Machine-learning estimates, not calculations

SnO, La interstitial, q = +3, tetragonal
functional: ML-r2SCAN
migration enthalpy: 1.12 eV

h-BN, one Cl atom in place of a host N atom directly beside the B-on-N substitution
functional: ML-estimated HSE06
remark: shallow levels aren't counted
transition level for +2/+1 relative to the VBM: 1.33 eV

baddeleyite (ZrO2), Sn occupying one Zr site next to the Si-on-Zr substitution
functional: ML-predicted HSE06
remark: shallow levels aren't counted
(0/-2) level measured from the valence band maximum: 4.02 eV

zinc-blende ZnTe, complex of the Cu interstitial and a single Y atom replacing Zn at nearest-neighbour separation
functional: ML-estimated HSE06
binding energy (positive if they attract) (between neutral defects): 1.15 eV

c-Si, V_Si vacancy next to a Cu interstitial
functional: ML-predicted HSE06
binding energy associated with v_Si(0) + Cu_i(+1) → v_Si–Cu_i(+1): 1.22 eV

rock-salt MgO, one H atom in an interstitial position immediately neighbouring the Zr_Mg substitutional defect
functional: estimated HSE06
remark: shallow levels aren't counted
location of ε(+1/0) above the valence band edge: 5.47 eV

GeO2 (space group P42/mnm), Fe_i carrying total charge +2, rutile
functional: estimated r2SCAN
migration energy: 0.91 eV

α-Ge, first-neighbour pair formed by substitutional F on the Ge site and the O interstitial
functional: surrogate HSE06
binding energy of the pair in charge state -1: 1.12 eV

α-Al2O3, W at an Al site next to a vacant O site
functional: ML-predicted HSE06
binding energy (positive if they attract) (W_Al(+1) + v_O(0) → W_Al–v_O(+1)): 1.54 eV

wurtzite BeO (space group P63mc), Cu substituting for Be paired with a N_O substitution
functional: ML-HSE06
remark: shallow levels aren't counted
+2/+1 thermodynamic level (from VBM): 0.75 eV

monoclinic HfO2 (space group P21/c), complex of Ti at a Hf site and an extra, interstitial Cr atom
functional: ML-HSE06
stabilization energy of the pair in Ti_Hf(-1) + Cr_i(-1) → Ti_Hf–Cr_i(-2): 0.32 eV

hafnon, HfSiO4, Re on the Hf sublattice paired with substitutional Se on the O site at nearest-neighbour distance
functional: ML-estimated HSE06
binding energy (positive if they attract) (Re_Hf(-1) + Se_O(0) → Re_Hf–Se_O(-1)): 1.12 eV

cubic diamond (C), O_C-Fe_i pair
functional: estimated HSE06
binding energy of the complex formed via O_C(+1) + Fe_i(+1) → O_C–Fe_i(+2): 1.37 eV

wurtzite AlN, single In atom replacing Al adjacent to the C_i defect
functional: estimated HSE06
fixed-charge binding energy (q = 0): 0.11 eV

Y2O3 (space group Ia-3), O-site Te with an adjacent O vacancy carrying total charge +2, bixbyite
functional: ML-estimated r2SCAN
diffusion barrier: 2.23 eV

β-Ga2O3, Ba_Ga-S_O pair
functional: ML-HSE06
remark: shallow levels aren't counted
energy of the +3/+1 transition below the conduction band bottom: 2.43 eV

bixbyite In2O3 (space group Ia-3), Ca atom occupying an In site paired with a Ga_In substitution
functional: ML-HSE06
binding energy (positive if they attract) (Ca_In(+1) + Ga_In(0) → Ca_In–Ga_In(+1)): 0.43 eV

HfZrO4 (space group Pc), Sr_Zr-Te_O complex, an ordered alloy
functional: ML-predicted HSE06
remark: shallow levels aren't counted
transition level above valence band (+2/0): 1.72 eV

α-quartz SiO2, Sr atom at an interstitial site in the +2 charge state
functional: surrogate r2SCAN
kinetic barrier to long-range diffusion: 0.38 eV

2H-tungsten(IV) selenide, substitutional Ba impurity at the W site neighboring a vanadium interstitial defect
functional: ML-estimated HSE06
binding energy (positive if they attract) (Ba_W(-2) + vanadium_i(+2) → Ba_W–vanadium_i(0)): 1.7 eV

cassiterite (SnO2), Ca substituting for Sn with a single Sb atom replacing Sn as its nearest neighbour
functional: ML-predicted HSE06
binding energy, neutral complex from neutral partners: 2.69 eV

zinc-blende SiC, nearest-neighbor pair of a sulfur atom occupying a carbon site and indium in place of one silicon atom
functional: ML-HSE06
binding energy (positive if they attract) (In_Si(-1) + S_C(+2) → In_Si–S_C(+1)): 1.18 eV

rock-salt ZrN, Br substituting N and migrating via a N vacancy
functional: ML-r2SCAN
energy barrier for diffusion (excluding formation): 3.47 eV

bulk 2H-MoS2, Al interstitial, q = +3
functional: surrogate r2SCAN
migration energy: 1.19 eV

rhombohedral YOF, interstitial Zr atoms, q = +2
functional: surrogate HSE06
rate-limiting migration barrier: 1.76 eV

AlAs (space group F-43m), 0 state of Ta on interstitial sites, zinc-blende
functional: surrogate r2SCAN
activation energy for migration: 1.72 eV

ZnO, vacancy-assisted La on Zn sites (with V_Zn) with charge -1, wurtzite
functional: estimated HSE06
activation energy for migration: 1.61 eV

wurtzite GaN, O interstitial beside Sr on the Ga site
functional: ML-estimated HSE06
binding energy (Fermi level at the conduction band's bottom): -0.18 eV

β-Si3N4, Re_Si-V_N complex
functional: ML-HSE06
binding energy (positive if they attract) (Re_Si(0) + v_N(0) → Re_Si–v_N(0)): 3.09 eV

zinc-blende ZnSe, +1 state of W(i)
functional: surrogate r2SCAN
long-range migration barrier: 1.04 eV

InGaZnO4 (space group P2/m), Nb_In substitution next to an extra, interstitial oxygen atom, an ordered alloy
functional: ML-HSE06
remark: shallow levels aren't counted
+2/0 charge-state transition energy above the VBM: 1.87 eV